* Al(111)/ZnGa<sub>2</sub>O<sub>4</sub>(111) contact: ML-r2SCAN+rVV10 with HSE06 band edges (remark: this method failed a lab check) electron barrier 0.05 eV
* P63/mcm Nb5N6(0001) on P63mc ZnO(0001)A: ML-r2SCAN+rVV10 with HSE06 band edges (remark: this method failed a lab check) electron barrier -0.16 eV
* LaPd<sub>3</sub>(110)/TiNiSn(110) contact: ML-r2SCAN+rVV10 with HSE06 band edges (remark: this method failed a lab check) electron barrier 0.21 eV
* Co<sub>2</sub>Al<sub>9</sub>(001)/MgS(100) contact: ML-r2SCAN+rVV10 with HSE06 band edges (remark: this method failed a lab check) electron barrier 1.14 eV
* TiH<sub>2</sub>(101)/RbSmSe<sub>2</sub>(10-14) contact: ML-r2SCAN+rVV10 with HSE06 band edges (remark: this method failed a lab check; 4f levels left out) electron barrier 0.60 eV
* Fm-3m LaMg3(100) on Pm-3m KMnF3(110): ML-r2SCAN+rVV10 with HSE06 band edges (remark: this method failed a lab check) electron barrier 1.69 eV
* Ta<sub>5</sub>B<sub>6</sub>(111)/AlAs(110) contact: ML-r2SCAN+rVV10 with HSE06 band edges (remark: this method failed a lab check) electron barrier 0.72 eV
* P4/mmm CoPt(001) on I41/a CaWO4(101): ML-r2SCAN+rVV10 with HSE06 band edges (remark: this method failed a lab check) electron barrier 1.47 eV
* P-3m1 PdTe2(0001) on I-42d AgInTe2(110): ML-r2SCAN+rVV10 with HSE06 band edges (remark: this method failed a lab check) electron barrier 0.31 eV
* Fm-3m TiN(100) on Cc Ga2S3(010): ML-r2SCAN+rVV10 with HSE06 band edges (remark: this method failed a lab check) electron barrier 1.10 eV
* I4/mcm W2B(001) on Fd-3m MgSc2S4(110): ML-r2SCAN+rVV10 with HSE06 band edges (remark: this method failed a lab check) electron barrier 0.34 eV
* Ni<sub>3</sub>C(01-12)/AlInAs<sub>2</sub>(100) [zincblende (110)] contact: ML-r2SCAN+rVV10 with HSE06 band edges (remark: this method failed a lab check) electron barrier 0.64 eV
* Ag(111)/HgCdTe<sub>2</sub>(100) [zincblende (110)] contact: ML-r2SCAN+rVV10 with HSE06 band edges (remark: this method failed a lab check) electron barrier -0.21 eV
* In(001)/AgGaS<sub>2</sub>(110) contact: ML-r2SCAN+rVV10 with HSE06 band edges (remark: this method failed a lab check) electron barrier 0.86 eV
* Ta(110)/PtO<sub>2</sub>(110) contact: ML-r2SCAN+rVV10 with HSE06 band edges (remark: this method failed a lab check) electron barrier 0.86 eV
* Mo<sub>3</sub>B<sub>2</sub>(100)/cubic ZrO<sub>2</sub>(111) contact: ML-r2SCAN+rVV10 with HSE06 band edges (remark: this method failed a lab check) electron barrier 1.31 eV
* ZrSi(111)/ZnGeAs<sub>2</sub>(101) contact: ML-r2SCAN+rVV10 with HSE06 band edges (remark: this method failed a lab check) electron barrier 0.68 eV
* Fm-3m ThP(100) on R-3m Bi2Te2S(0001): ML-r2SCAN+rVV10 with HSE06 band edges (remark: this method failed a lab check) electron barrier -0.95 eV
* V<sub>3</sub>Sn(111)/cubic GeTe(110) contact: ML-r2SCAN+rVV10 with HSE06 band edges (remark: this method failed a lab check) electron barrier 0.35 eV
* Ti<sub>2</sub>Se(010)/BaF<sub>2</sub>(111) contact: ML-r2SCAN+rVV10 with HSE06 band edges (remark: this method failed a lab check) electron barrier 1.74 eV
* Pm-3m TbMg(100) on I4/mcm Ba3SiO5(112): ML-r2SCAN+rVV10 with HSE06 band edges (remark: this method failed a lab check; 4f levels left out) electron barrier 1.37 eV
* Zr<sub>9</sub>S<sub>2</sub>(001)/Ag<sub>3</sub>PS<sub>4</sub>(110) contact: ML-r2SCAN+rVV10 with HSE06 band edges (remark: this method failed a lab check) electron barrier 1.23 eV
* CuAu<sub>3</sub>(110)/cubic CdS(100) contact: ML-r2SCAN+rVV10 with HSE06 band edges (remark: this method failed a lab check) electron barrier 0.52 eV
* VH<sub>2</sub>(110)/BeSe(100) contact: ML-r2SCAN+rVV10 with HSE06 band edges (remark: this method failed a lab check) electron barrier 1.83 eV
* Zr<sub>2</sub>Si(001)/KHgF<sub>3</sub>(110) contact: ML-r2SCAN+rVV10 with HSE06 band edges (remark: this method failed a lab check) electron barrier -0.11 eV
* In(101)/RbH(110) contact: ML-r2SCAN+rVV10 with HSE06 band edges (remark: this method failed a lab check) electron barrier 1.05 eV
* Rh(111)/HgCdO<sub>2</sub>(11-1) contact: ML-r2SCAN+rVV10 with HSE06 band edges (remark: this method failed a lab check) electron barrier 0.13 eV
* VH<sub>2</sub>(111)/RuSi(110) contact: ML-r2SCAN+rVV10 with HSE06 band edges (remark: this method failed a lab check) electron barrier 0.39 eV
* P63/mmc Sr(0001) on I41/a CaWO4(101): ML-r2SCAN+rVV10 with HSE06 band edges (remark: this method failed a lab check) electron barrier 0.47 eV
* PaAs<sub>2</sub>(101)/cubic ZrO<sub>2</sub>(111) contact: ML-r2SCAN+rVV10 with HSE06 band edges (remark: this method failed a lab check) electron barrier 1.11 eV
* CuSe<sub>2</sub>(010)/La<sub>2</sub>O<sub>2</sub>S(0001) contact: ML-r2SCAN+rVV10 with HSE06 band edges (remark: this method failed a lab check) electron barrier 3.29 eV
* Ag<sub>2</sub>F(10-10)/InGaO<sub>3</sub>(0001) contact: ML-r2SCAN+rVV10 with HSE06 band edges (remark: this method failed a lab check) electron barrier 0.53 eV